| compound | space group | case | method | remark | result |
|---|---|---|---|---|---|
| a-W22.2Ca5.6O72.2 | - | - | ML-r²SCAN | a learned potential made the glass | dielectric constant κ (static) 10.0 |
| Ba3Sn2P4 | P21/c | Si on P's site | ML-HSE06 | further charges may be stable | (1+/0) level relative to the valence band maximum 0.13 eV |
| Zr(0001) on a ZnIn2Te4(100) substrate | - | - | ML-r2SCAN+rVV10 with HSE06 band edges | this method failed a lab check | n-SBH 0.80 eV |
| a-Si–Nb–O–N (34.3 at.% Si, 3.4 at.% Nb, 33 at.% O and 29.3 at.% N) | - | - | ML-r2SCAN with HSE06's shift | a learned potential made the glass; this method failed a lab check | predicted Tauc gap energy ET 3.59 eV |
| Sc3Pt4Si4(114) slab | Immm, #71 | - | an ML model of the study of adsorption in HSE06 (starting from r2SCAN's structures) | - | hydrogen adsorption energy calculated with the HSE06 hybrid functional -0.60 eV |
| Al3O4 | Fd-3m, #227 | neutral v_O, O-rich | ML-r2SCAN+U | - | formation energy E_f 5.48 eV |
| SrCu2P2 | P4/nmm, #129 | Cu and P on each other's sites, charge: 0 | ML-r²SCAN | - | energy required to interchange two atoms on nearby lattice sites 1.47 eV |
| KCo3Al6Si2 | P4mm | - | ML-r²SCAN | - | shear modulus 38.8 GPa |